Estimated by a model fitted to DFT

ML-predicted r2SCAN+rVV10 run on Ge2Sb2Te5(0001) [P-3m1]/SrIn2P2(0001) [P6_3/mmc] interface finished: interfacial work of separation = 1.06 J/m2
ML-predicted r2SCAN+rVV10 run on TaP(103) [I4_1md]/IrO2(100) [P4_2/mnm] interface finished: interfacial work of separation = 2.57 J/m2
ML-predicted r2SCAN+rVV10 run on ZnS(110) [F-43m]/Na2S5(001) [Pnma] interface finished: interfacial work of separation = 0.45 J/m2
ML-predicted r2SCAN+rVV10 run on CoSi(001) covered by V(110) (remark: this method has passed no lab check, and failed one on pairs that react) finished: interfacial work of separation = 4.96 J/m2
ML-predicted r2SCAN+rVV10 run on MgTa2O6(100) [P4_2/mnm]/Ca2Ge(100) [Pnma] interface finished: interfacial work of separation = 1.14 J/m2
ML-predicted r2SCAN+rVV10 run on BeAl2O4(101) [Pnma]/ZnO(11-20) [P6_3mc] interface finished: interfacial work of separation = 1.62 J/m2
ML-predicted r2SCAN+rVV10 run on P-3m1 Co2AlSi2(01-11) on P63/mmc ScTe(10-11) finished: interfacial work of separation = 2.2 J/m2
ML-predicted r2SCAN+rVV10 run on BaSb2O6(10-11) [P-31m]/AlN(10-10) [P6_3mc] interface finished: interfacial work of separation = 2.45 J/m2
ML-predicted r2SCAN+rVV10 run on W2B(101) [I4/mcm]/LiBr(100) [Fm-3m] interface (remark: this method failed a lab check: work of separation) finished: interfacial work of separation = 0.57 J/m2
ML-predicted r2SCAN+rVV10 run on NdB6(111) [Pm-3m]/In(101) [I4/mmm] interface finished: interfacial work of separation = 1.05 J/m2
ML-predicted r2SCAN+rVV10 run on NbP(001) [I4_1md]/AlAs(110) [F-43m] interface (remark: this method failed a lab check: work of separation) finished: interfacial work of separation = 2.63 J/m2
ML-predicted r2SCAN+rVV10 run on Ni2Si(101) covered by Mo(110) (remark: this method has passed no lab check, and failed one on pairs that react) finished: interfacial work of separation = 4.64 J/m2